Approximate values: calculated results with some random noise added.

Q: What is the approximate r2SCAN maximum E_saddle among steps that move the dopant for Ta migration by the vacancy mechanism in TiN (Fm-3m, rock-salt, on Ti's site, paired with a vacancy of Ti)? A: 4.65 eV.
Q: What is the approximate r2SCAN+rVV10 work of adhesion W_adh for rigid separation for 1L-Sb2Te3 in contact with niobium carbide (100) (remark: the sheet didn't stay whole)? A: 1.1 J m-2.
The lowest energy found at a separation of 3.85 Å relative to the nearest-neighbor pair (charge state 0) for B on Si's site next to P on Si's site in diamond cubic Si (Fd-3m), according to approximate r2SCAN, is -0.1 eV.
Here the migration energy along [0 0 1] for germanium hopping between interstitial positions in β-silicon nitride (q=0) is given by approximate HSE06 as about 0.35 eV.
With the approximate HSE06 functional, the pairing energy for E_F at the CBM (energy released on pairing) for the selenium–aluminum complex (Se_Si–Al_Si) in Si (silicon) works out to 0.70 eV.
The approximate HSE06 prediction for the transition level (2+/5+) above E_v of the phosphorus–nitrogen complex (P_Si–N_O) in HfSiO4 (hafnium silicate) (I4_1/amd) (remark: N_O–P_Si(+5) may not be converged) is about 0.63 eV.
The approximate HSE06 result for the energy of segregation to the interface from within GaN of S substituting for N at the In0.25Ga0.75N/GaN(0001) heterointerface (2.85 x 10^14 cm^-2) is -0.49 eV.
As for a Ru (20-23) GB with a compressed-site vacancy and with C segregated to interstice 3 and S to the expanded substitutional site, the GB segregation energy E_seg per defect with approximate r2SCAN (Ansatz, on a learned potential's structure, coarse mesh, grain ang: 14, relaxed ang: 10) comes out at -1.58 eV.
Estimated energy change on segregation from the bulk for P substituting for Si in plane 3 (site 1, 4 Si neighbors) at the a-Ti0.33Si0.67/Si interface, sample 2 (approximate r2SCAN (VASP, relaxed)): -0.8 eV.
Q: What is the approximate r2SCAN energy of segregation from the silicon interior to the interface for Li_i at the Si0.5Ge0.5/Si(001) heterointerface (0.84 x 10^14 cm^-2) (remark: the alloy is an ordered stand-in)? A: about -0.07 eV.
Within the approximate r2SCAN+rVV10 with HSE06 band edges approximation, the ΔE_v (HfO2 relative to Ca2Al2O5) for hafnium oxide (110) [Fm-3m] on dicalcium aluminate (010) [Ima2] takes the value about -0.39 eV.
Modelling the zirconium–strontium complex (Zr_Hf–Sr_Hf) in monoclinic hafnia (P2_1/c) (remark: the host may rearrange around Sr_Hf(0)) with approximate HSE06, one finds that the pairing energy for neutral defects (energy released on pairing) is about -0.91 eV.
In approximate r2SCAN, the work of adhesion W_ad for rigid separation associated with the crystalline Hf3MoN4–alumina interface, with 4.5 interfacial O atoms per nm² (remark: a learned potential made the glass) is 5.1 J m-2.
If you need the E_mig for 3D diffusion for La migration by the vacancy mechanism in BAs (F-43m, zinc-blende, on B's site, paired with a vacancy of B, charge -3), approximate HSE06 gives about 3.3 eV.
In approximate r2SCAN, the work of adhesion W_ad for rigid separation associated with the PtTa–alumina interface (remark: a learned potential made the glass) is about 2.6 J m-2.
Using approximate r2SCAN, we find that the E_f^vac for diffusion of the Ru_Cu-V_Cu complex in Cu (copper) is about 1.59 eV.
We consider the As-doped a-Ti0.50Si0.50/Si contact (sample 11, dopant on Si site 7 in the film, coordination 5 Ti + 3 Si), for which the approximate r2SCAN (VASP, relaxed) electron barrier height shift is about 0.11 eV.
